A fitted model's guesses for known or invented materials (not first-principles results).

We ran ML-r²SCAN+rVV10 on a CuPd(110) coating on yttrium oxyfluoride (0001) (rhombohedral oxyfluoride structure) (remark: this method failed a lab check) and found that its interfacial cleavage energy is 0.56 J/m2.